Surrogate-model predictions

alpha-quartz silicon dioxide in P3₂21, Naᵢ–P_Si pair; ML-predicted hybrid DFT (HSE06); binding energy (positive if they attract) (P_Si(-1) + Na_i(+1) → P_Si–Na_i(0)): 1.98 eV
4H-carborundum, P_C–Ag_C pair; estimated hybrid DFT (HSE06); binding energy (positive if they attract) (Ag_C(-2) + P_C(+1) → Ag_C–P_C(-1)): 0.8 eV
β-gallia in C2/m, Li_Ga–B_Ga pair; estimated hybrid DFT (HSE06); binding energy (positive if they attract) (B_Ga(0) + Li_Ga(-2) → B_Ga–Li_Ga(-2)): 0.26 eV
wurtzite gallium(III) nitride in P6₃mc, Niᵢ–Al_Ga pair; ML-predicted hybrid DFT (HSE06); binding energy (positive if they attract) (Al_Ga(0) + Ni_i(0) → Al_Ga–Ni_i(0)): 0.05 eV
HfZrO4 in Pc, La on Zr's site next to Re on Zr's site, an ordered alloy; surrogate hybrid DFT (HSE06); binding energy (positive if they attract) (Fermi level at the host's own trapped hole's level): -0.05 eV
m-hafnium dioxide, La_Hf–Hf_O pair; ML-predicted hybrid DFT (HSE06); binding energy (positive if they attract) (Hf_O(-2) + La_Hf(-1) → Hf_O–La_Hf(-3)): 0.15 eV
elemental silicon-I, V_Si–Co_Si pair; surrogate hybrid DFT (HSE06); binding energy (positive if they attract) (Co_Si(0) + v_Si(-1) → Co_Si–v_Si(-1)): 2.23 eV
monoclinic zirconium oxide in P2₁/c, Sb_Zr–Hf_Zr pair; surrogate hybrid DFT (HSE06); binding energy (positive if they attract) (Hf_Zr(0) + Sb_Zr(-1) → Hf_Zr–Sb_Zr(-1)): 0.01 eV
α-aluminium oxide in R3̄c, Zn_Al–Li_Al pair; surrogate hybrid DFT (HSE06); binding energy (positive if they attract) (Li_Al(-2) + Zn_Al(-1) → Li_Al–Zn_Al(-3)): -0.94 eV
anatase titania, Se_O–Li_Ti pair; ML-estimated hybrid DFT (HSE06); binding energy (positive if they attract) (Li_Ti(-3) + Se_O(+2) → Li_Ti–Se_O(-1)): 1.57 eV
2H-tungsten disulphide, Cuᵢ–Cᵢ pair; surrogate hybrid DFT (HSE06); binding energy (positive if they attract) (Fermi level at mid-gap): 0.87 eV
bixbyite indium sesquioxide in Ia3̄, Ta_In–Sn_In pair; ML-estimated hybrid DFT (HSE06); binding energy (positive if they attract) (Sn_In(+1) + Ta_In(+2) → Sn_In–Ta_In(+3)): -0.63 eV